P-6m2 MoC(10-11) on P-4m2 AlInAs2(100) [zincblende (110)] was studied in ML-r2SCAN+rVV10 with HSE06 band edges (remark: this method failed a lab check), where its electron injection barrier equals 0.58 eV.
a P6$_{3}$/mmc Ti$_{3}$Al(20-21) contact on Fd-3m ZnGa$_{2}$O$_{4}$(100) was studied in ML-r2SCAN+rVV10 with HSE06 band edges (remark: this method failed a lab check), where its electron injection barrier equals 0.36 eV.
Within ML-r2SCAN+rVV10 with HSE06 band edges, a Pnma Co$_{2}$Si(101) contact on Ia-3 Y$_{2}$O$_{3}$(110) (remark: this method failed a lab check) is found to have an electron injection barrier of 1.96 eV.
Pbam Ru5Si3(010) on P63/mmc InSe(0001) was studied in ML-r2SCAN+rVV10 with HSE06 band edges (remark: this method failed a lab check), where its electron injection barrier equals 0.05 eV.